Rough figures, taken from calculations and perturbed at random.

In this work, the valence-band offset (film minus the substrate) for NaCl-type LiI (100) with a hexagonal NaO (10-10) overlayer at the approximate r²SCAN+rVV10 with HSE06 band edges level is about -0.27 eV.
Density functional theory with approximate r²SCAN+rVV10 with HSE06 band edges puts the valence-band offset (film minus the substrate) for Fm-3m RbCl(100) on Immm RbO(011) at -4.32 eV.
As for tetragonal InGaAs2 (001) [zincblende (100)] with a B1 MgO (100) overlayer, the valence-band offset (film minus the substrate) with approximate r²SCAN+rVV10 with HSE06 band edges comes out at about -3.54 eV.
In the approximate r²SCAN+rVV10 with HSE06 band edges description of cubic HfPdSn (110) with a hexagonal CaP (10-10) overlayer, the valence-band offset (film minus the substrate) is -0.25 eV.
In approximate r²SCAN+rVV10 with HSE06 band edges, the valence-band offset (film minus the substrate) associated with F-43m GaP(110) on Pnma PrScO3(100) (remark: 4f levels left out) is about 2.9 eV.
The approximate r²SCAN+rVV10 with HSE06 band edges functional places the valence-band offset (film minus the substrate) for orthorhombic AlGaN2 (100) [wurtzite (11-20)] with a tetragonal AlInP2 (112) [zincblende (110)] overlayer at 1.4 eV.
Applied to F-43m BN(110) on R-3m YOF(0001), approximate r²SCAN+rVV10 with HSE06 band edges gives the valence-band offset (film minus the substrate) as 0.48 eV.
For the valence-band offset (film minus the substrate) of cubic SnTe (110) with a rhombohedral LaAlO3 (10-14) overlayer, approximate r²SCAN+rVV10 with HSE06 band edges yields -3.62 eV.
Within the approximate r²SCAN+rVV10 with HSE06 band edges approximation, the valence-band offset (film minus the substrate) for R-3m KYS2(0001) on F-43m BN(110) takes the value 3.8 eV.
With exchange and correlation described by approximate r²SCAN+rVV10 with HSE06 band edges, the valence-band offset (film minus the substrate) for hexagonal CaAgP (0001) with a cubic BAs (111)B overlayer is about -0.18 eV.
Based on approximate r²SCAN+rVV10 with HSE06 band edges, the valence-band offset (film minus the substrate) for cubic AlAs (110) with a B1 CdO (100) overlayer is estimated at about -0.63 eV.
The table lists the approximate r²SCAN+rVV10 with HSE06 band edges valence-band offset (film minus the substrate) for cubic Rb2Te (111) with a cubic K2O (111) overlayer as 0.2 eV.
The predicted valence-band offset (film minus the substrate) for hexagonal CdSe (11-20) with a scheelite-type CaWO4 (001) overlayer, using approximate r²SCAN+rVV10 with HSE06 band edges, is -2.60 eV.
Next is ferroelectric orthorhombic HfO2 (100) with a cubic BaSe (100) overlayer, where approximate r²SCAN+rVV10 with HSE06 band edges puts the valence-band offset (film minus the substrate) at about 2.63 eV.
The value we adopt for the approximate r²SCAN+rVV10 with HSE06 band edges valence-band offset (film minus the substrate) of eulytine-type Bi4Ge3O12 (100) with a TiO2 (112) [I41/amd] overlayer is -0.5 eV.
As for orthorhombic SrBi2Ta2O9 (100) with a cubic Cs2TeBr6 (100) overlayer, the valence-band offset (film minus the substrate) with approximate r²SCAN+rVV10 with HSE06 band edges comes out at about 1.36 eV.
